# Approximate values from a learned model for possibly hypothetical materials (not simulated directly)

With ML-r²SCAN, we obtain for NiPd₉Sn₂ intermetallic (P2/m) a free-carrier plasma frequency of 3.12 eV. Calculations on WCrGa₂ intermetallic (Amm2) with ML-r²SCAN yield a free-carrier plasma frequency of 2.87 eV. With ML-r²SCAN, we obtain for Sr2La3Zn39Ag6 (P-3) a free-carrier plasma frequency of 3.47 eV. Calculations on Zr₄CrN₂ (zirconium chromium nitride) (Cmcm) with ML-r²SCAN yield a free-carrier plasma frequency of 2.48 eV. Calculations on Nb₂PdZnGe₂ (niobium palladium zinc germanide) (Pmc2₁) with ML-r²SCAN yield a free-carrier plasma frequency of 2.31 eV. Calculations on DyTh₃Pd₁₂ intermetallic (Pmm2) with ML-r²SCAN yield a free-carrier plasma frequency of 3.42 eV. Calculations on ScRuSi (P4/nmm) with ML-r²SCAN yield a free-carrier plasma frequency of 3.67 eV. With ML-r²SCAN, we obtain for MgNbFe₄ intermetallic (F4̄3m) a free-carrier plasma frequency of 3.28 eV. Calculations on Ca₅Mg₄Ga intermetallic (P4/mmm) with ML-r²SCAN yield a free-carrier plasma frequency of 4.99 eV. With ML-r²SCAN, we obtain for ScCu₃Ir₂ intermetallic (Cmcm) a free-carrier plasma frequency of 3.72 eV. With ML-r²SCAN, we obtain for Ca₄SnBi intermetallic (P4₂/mcm) a free-carrier plasma frequency of 1.96 eV. With ML-r2SCAN+rVV10, we obtain for ThGaCo2Sb6 (R-3) a free-carrier plasma frequency of 2.30 eV.